Machine-learning estimates, not calculations

ML-estimated r2SCAN+rVV10 gives an I-4 ZnAl2Se4(100)/I4/mmm Sr4As2O(001) stack a work of separation of 0.38 J/m².
ML-estimated r2SCAN+rVV10 predicts that RuAl(110) on AlN(11−20) (wurtzite structure) (remark: this method failed its lab check) has a work of separation of 2.4 J/m².
ML-estimated r2SCAN+rVV10 predicts that a P2/c GdTaO4(001)/F-43m BN(110) stack has a work of separation of 1.43 J/m².
ML-estimated r2SCAN+rVV10 predicts that a Pnma GeSe(001)/P4_2/mnm ZnF2(101) stack has a work of separation of 0.28 J/m².
ML-estimated r2SCAN+rVV10 gives a P4_2/mnm Ti2N(110)/P4_2/mnm TiO2(100) stack (remark: this method failed a lab check: work of separation) a work of separation of 2.91 J/m².
ML-estimated r2SCAN+rVV10 predicts that an I4/mmm MoSi2(001)/I4/mmm TiAl3(001) stack has a work of separation of 3.52 J/m².
ML-estimated r2SCAN+rVV10 gives RuAl(110) on W2B(101) (CuAl2 structure) (remark: this method has passed no lab check, and failed one on pairs that react) a work of separation of 4.78 J/m².
ML-estimated r2SCAN+rVV10 predicts that a P6_3/mmc CaIn2P2(0001)/Fm-3m Cs2TeBr6(111) stack has a work of separation of 0.99 J/m².
ML-estimated r2SCAN+rVV10 gives a P6_3/mmc Tm(0001)/Pm-3m NdZn(100) stack a work of separation of 2.52 J/m².
ML-estimated r2SCAN+rVV10 predicts that a P6_3/mmc La(0001)/P6_3/mmc AuSn(0001) stack has a work of separation of 3.2 J/m².
ML-estimated r2SCAN+rVV10 gives a Fd-3m Ag2MoO4(111)/P4_2/nmc ZrO2(101) stack a work of separation of 1.24 J/m².
ML-estimated r2SCAN+rVV10 gives a F-43m ThNiSn(110)/Pnma BaH2(011) stack a work of separation of 1.67 J/m².
ML-estimated r2SCAN+rVV10 gives the rutile-type RuO2(110)–Cr(110) interface (remark: this method has passed no lab check, and failed one on pairs that react) a work of separation of 4.23 J/m².
ML-estimated r2SCAN+rVV10 predicts that Fm-3m Co(110) on R-3m Bi4Se3(0001) has a work of separation of 1.93 J/m².
ML-estimated r2SCAN+rVV10 gives a P-42_1c Pd4S(001)/Ibam V6Si5(010) stack a work of separation of 4.59 J/m².
ML-estimated r2SCAN+rVV10 predicts that I222 Ag2BaSnSe4(001) on F-43m TiNiSn(110) has a work of separation of 1.8 J/m².
ML-estimated r2SCAN+rVV10 predicts that I41/amd Mo2N(001) on Pnnm FeSe2(101) (remark: this method failed a lab check: work of separation) has a work of separation of 1.98 J/m².
ML-estimated r2SCAN+rVV10 predicts that the Mo-terminated cubic perovskite-type SrMoO3(001)–Ir(111) interface (remark: this method has passed no lab check, and failed one on pairs that react) has a work of separation of 2.8 J/m².
ML-estimated r2SCAN+rVV10 gives a Pm-3n V3Sb(110)/P4_132 Nb3Al2C(110) stack a work of separation of 5.33 J/m².
ML-estimated r2SCAN+rVV10 gives an I-42m Cu2HgSiTe4(001)/I4_1/amd ZrSiO4(110) stack a work of separation of 0.35 J/m².
ML-estimated r2SCAN+rVV10 gives a Fm-3m TiN(100)/P-4m2 HgCdTe2(001) [zincblende (100)] stack (remark: this method failed a lab check: work of separation) a work of separation of 0.65 J/m².
ML-estimated r2SCAN+rVV10 gives a P6_3/mmc Ru(0001)/P6_3/mmc Sr(10-10) stack a work of separation of 2.47 J/m².
ML-estimated r2SCAN+rVV10 predicts that a Cmcm ZrSi(001)/C2/c GdNbO4(110) stack (remark: this method failed a lab check: work of separation) has a work of separation of 1.41 J/m².
ML-estimated r2SCAN+rVV10 gives a Pm-3m PrCd(100)/Pm-3m PrMg(100) stack a work of separation of 2.43 J/m².